Estimates for ideal, clean interfaces

Within ML-predicted r2SCAN+rVV10, Fm-3m ScS(100) on Fm-3m CaF2(110) (remark: this method failed a lab check: work of separation) is found to have a separation work of 0.97 J/m2.

an Al3Sc(111) coating on baryte-type BaSO4(100) was studied in ML-predicted r2SCAN+rVV10 (remark: this method failed a lab check: a work of adhesion's change between two substrates), where its ideal work of separation (W_sep) equals 0.69 J/m2.

the cubic PdAs2(110)/cubic Cu2O(110) interface was studied in ML-predicted r2SCAN+rVV10 (remark: this method failed a lab check: work of separation), where its separation work equals 1.56 J/m2.

Within ML-predicted r2SCAN+rVV10, the hexagonal Lu(10-10)/cubic ZrOS(100) interface (remark: this method failed a lab check: work of separation) is found to have a separation work of 3.37 J/m2.

P4/mmm TiAl(101) on Pm-3m TbZn(111) was studied in ML-predicted r2SCAN+rVV10, where its separation work equals 2.71 J/m2.

Within ML-predicted r2SCAN+rVV10, R-3m Bi2Te2Se(0001) on P-3m1 Ge2As2Te5(0001) is found to have a separation work of 0.31 J/m2.

an Au(001) coating on X2 oxyorthosilicate-type Y2SiO5(001) was studied in ML-predicted r2SCAN+rVV10 (remark: this method failed a lab check: a work of adhesion's change between two substrates), where its ideal work of separation (W_sep) equals 0.9 J/m2.

Within ML-predicted r2SCAN+rVV10, the hexagonal LiNbO2(0001)/orthorhombic Ca2Si(100) interface is found to have a separation work of 1.45 J/m2.

the tetragonal Ni2B(110)/cubic V(110) interface was studied in ML-predicted r2SCAN+rVV10, where its separation work equals 5.14 J/m2.

Within ML-predicted r2SCAN+rVV10, I41md TaAs(001) on I4/mmm In(101) is found to have a separation work of 3.01 J/m2.

the tetragonal SnF4(001)/tetragonal CdGeAs2(100) interface was studied in ML-predicted r2SCAN+rVV10, where its separation work equals 0.54 J/m2.

the rhombohedral Bi(01-12)/hexagonal Zr2InN(0001) interface was studied in ML-predicted r2SCAN+rVV10, where its separation work equals 2.93 J/m2.